Rough figures, taken from calculations and perturbed at random

According to approximate HSE06 hybrid DFT, a substitutional N impurity at the O site complexed with a substitutional Fe impurity at the Ga site in beta-Ga2O3 (remark: the host may rearrange around Fe_Ga–N_O(+4); Fe_Ga–N_O(+4) may not be converged; Fe_Ga–N_O(+2) has rearranged away from the named sites; the host may rearrange around Fe_Ga–N_O(+2)) has a (+2/+4) level's depth below the conduction band minimum of 3.09 eV.
At the approximate HSE06 hybrid DFT level, a substitutional F impurity at the C site complexed with a C-on-Si antisite in 4H-SiC shows a (0/+1) level's depth below the conduction band minimum of 1.11 eV.
According to approximate HSE06 hybrid DFT, a substitutional Al impurity at the Sc site complexed with a substitutional Al impurity at the Sc site in cubic Sc2O3 has a (0/+1) level's depth below the conduction band minimum of 5.15 eV.
At the approximate HSE06 hybrid DFT level, a substitutional Ti impurity at the Hf site complexed with a substitutional Al impurity at the Si site in zircon-type HfSiO4 shows a (−3/−2) level's depth below the conduction band minimum of 0.42 eV.
According to approximate HSE06 hybrid DFT, substitutional Se complexed with substitutional B in Si has a (0/+1) level's depth below the conduction band minimum of 0.25 eV.
At the approximate HSE06 hybrid DFT level, As on N's site next to interstitial Ga in wurtzite GaN (P63mc) shows a (+1/+3) level's depth below the conduction band minimum of 0.93 eV.
At the approximate HSE06 hybrid DFT level, a substitutional Ti impurity at the Hf site complexed with a substitutional N impurity at the O site in monoclinic HfO2 shows a (+2/+3) level's depth below the conduction band minimum of 4.47 eV.
According to approximate HSE06 hybrid DFT, Ge on Zr's site next to La on Zr's site in monoclinic ZrO2 (P21/c) (remark: the host may rearrange around Ge_Zr–La_Zr(+1)) has a (+1/+2) level's depth below the conduction band minimum of 5.08 eV.
According to approximate HSE06 hybrid DFT, the O interstitial complexed with the H interstitial in β-Si3N4 (remark: the host may rearrange around H_i–O_i(-1)) has a (−3/−1) level's depth below the conduction band minimum of 0.5 eV.
At the approximate HSE06 hybrid DFT level, a vacancy on the O sublattice complexed with a substitutional Mg impurity at the Si site in α-quartz SiO2 shows a (−1/0) level's depth below the conduction band minimum of 3.25 eV.